Neural-network predictions (not calculations)

Fr2Cs2Na3Dy3S8 (space group R-3m) | ML-r²SCAN+rVV10 | widest phonon gap: 16 cm-1
Sr3Mg2Zn4P6O24 (space group R-3) | ML-r2SCAN meta-GGA | widest phonon gap: 262 cm-1
LiTeO2Br (space group P2_1/m) | ML-r2SCAN meta-GGA | widest phonon gap: 34 cm-1
TcNbBaO7 (space group R-3) | ML-r2SCAN meta-GGA | widest phonon gap: 296 cm-1
AlTa5SiS64 (space group P-43m) | ML-r2SCAN meta-GGA | widest phonon gap: 70 cm-1
CsSH (space group P2_1/m) | ML-r²SCAN+rVV10 | widest phonon gap: 2202 cm-1
Ca2Y2S7 (space group P-1) | ML-r²SCAN+U | widest phonon gap: 94 cm-1
InPd2Sc (space group Fm-3m) | ML-r2SCAN meta-GGA | widest phonon gap: 21 cm-1
HgSb2Se4 (space group C222) | ML-r²SCAN+rVV10 | widest phonon gap: 7 cm-1
InTlSe2 (space group P6_3/mmc) | ML-r2SCAN meta-GGA | widest phonon gap: 0 cm-1
In4Sr11B3P3Se8S21 (space group C2) | ML-r²SCAN+rVV10 | widest phonon gap: 234 cm-1
PrFe3La4O12 (space group C2/c) | ML-r2SCAN meta-GGA | widest phonon gap: 22 cm-1
Cd4Hg2Ge3Pd3S9 (space group P2_1) | ML-r2SCAN meta-GGA | widest phonon gap: 37 cm-1
GaNaO2 (space group P-1) | ML-r2SCAN meta-GGA | widest phonon gap: 46 cm-1
Ni4MgO5 (space group C2/m) | ML-r²SCAN+U | widest phonon gap: 0 cm-1
In15Mg19Ca3 (space group P6_3mc) | ML-r2SCAN meta-GGA | widest phonon gap: 14 cm-1
Bi3Ga5O12 (space group Ia-3d) | ML-r2SCAN meta-GGA | widest phonon gap: 35 cm-1
MnCu3Mg3O8 (space group P2/c) | ML-r²SCAN+U | widest phonon gap: 0 cm-1
BaLa3Ag8Ge4Se12S4 (space group P-43n) | ML-r²SCAN+rVV10 | widest phonon gap: 55 cm-1
NiSrO2 (space group C2/m) | ML-r²SCAN+U | widest phonon gap: 17 cm-1
NaFe(SO4)F·2H2O (space group P2_1/m) | ML-r²SCAN+U | widest phonon gap: 1785 cm-1
YLuO3 (space group R-3) | ML-r2SCAN meta-GGA | widest phonon gap: 21 cm-1
RbLi2Te (space group Fm-3m) | ML-r2SCAN meta-GGA | widest phonon gap: 60 cm-1
SmCu2Zn (space group Fm-3m) | ML-r2SCAN meta-GGA | widest phonon gap: 4 cm-1